Estimates only: a machine-learned model predicted what each named method would give, and no value below is a calculation or measurement. Some random noise has been added.

System: Ru on Si's site next to interstitial Pd in zinc-blende SiGe (F-43m, an ordered alloy); functional: ML-HSE; E_b for neutral pair from neutral constituents (isolated defects minus complex): 1.40 eV.
Based on ML-r²SCAN, the dopant segregation energy (positive if the dopant prefers the semiconductor interior to every interface site) for interstitial Zn at the boundary between Si(100) and a film of NbPtSi (relaxed from COD 1522281) (remark: an idealized interface) is estimated at -1.5 eV.
ML-r²SCAN puts the relaxed work of separation for the Cu(111)/MoO3(100) interface after the addition of a sheet density of 1.0e15 Cl atoms per cm² (remark: not checked against measurements) at 0.0 J/m2.
Method: ML-HSE; property: binding energy of the complex (positive means attraction) for neutral defects; structure: a Ni–Li defect pair (Ni_{i}–Li_{i}) in m-HfO2; value: 0.5 eV.
Turning to the Sn(100)/HfSi(210) junction incorporating 4.7e14 N atoms per square centimetre (remark: not checked against measurements), the ML-r²SCAN relaxed separation work (lower of the values for leaving the impurity on the film or on the substrate) amounts to 0.91 J/m2.
Density functional theory with ML-r²SCAN puts the interface segregation energy (lowest-energy interface site minus semiconductor bulk site) for a single Cl interstitial at the buried interface of Zr3Si2-covered Ge(110) (remark: an idealized interface) at -3.2 eV.
In the ML-r²SCAN description of an interstitial Au atom where V2C (relaxed from COD 1533881) meets Si(100) (remark: an idealized interface), the minimum segregation energy (interface minus semiconductor interior, at the most favourable site) is -2.5 eV.
We report the ML-r²SCAN impurity-modified work of separation for Sn(100) in contact with C-terminated WC(0001) across an interface containing S at 12.5 atoms per nm² (remark: not checked against measurements) as about 0.2 J/m2.
Method: ML-HSE; property: binding energy (positive means attraction) for neutral defects; structure: a defect pair of a zinc substitutional on germanium and a fluorine substitutional on germanium in zinc blende Si0.5Ge0.5 (chemically ordered alloy); value: about 1.02 eV.
The ML-r²SCAN prediction for the work of separation (relaxed, with the impurity staying on whichever surface gives the lower energy) of a layer of Al(001) on a substrate of LiF(001) with 1.00 ML of C sandwiched between them (remark: not checked against measurements) is 0.3 J/m2.
The best-site segregation energy for the Be-on-Ge substitution at the boundary between Ge(100) and a film of TiZrO4 (remark: an idealized interface; a learned potential made the glass), according to ML-r²SCAN, is -2.44 eV.
